1. Mg2InSbN4 in Pmn2_1, S_Sb: ML-r2SCAN with HSE06 band edges (remark: further charges may be stable) trap level E_t − E_v (0/-1) 2.47 eV
2. Hf7TiO16 in P1, Al_Ti: ML-DD-RSH-CAM (remark: further charges may be stable) trap level E_t − E_v (0/-1) 1.88 eV
3. CeAsP in Cc, interstitial P: ML-r2SCAN+rVV10 with HSE06 band edges (remark: further charges may be stable) trap level E_t − E_v (0/-1) 0.58 eV
4. GaTe in R3m, Te vacancy: ML-DD-RSH-CAM (remark: further charges may be stable) trap level E_t − E_v (0/-1) 0.63 eV
5. MgZnSeS in R3m, Li_Mg: ML-r2SCAN with HSE06 band edges (remark: further charges may be stable) trap level E_t − E_v (0/-1) 0.53 eV
6. CuGa3As2Se2 in P-4m2, O_As: ML-r2SCAN with HSE06 band edges (remark: further charges may be stable) trap level E_t − E_v (0/-1) 0.73 eV
7. barium zirconium sulfide (BaZrS3) in Pnma, Al_Zr: ML-HSE (remark: further charges may be stable) trap level E_t − E_v (0/-1) 0.34 eV
8. Ag2PdO3 in P21/c, Ag vacancy: ML-r2SCAN with HSE06 band edges (remark: further charges may be stable) trap level E_t − E_v (0/-1) 0.20 eV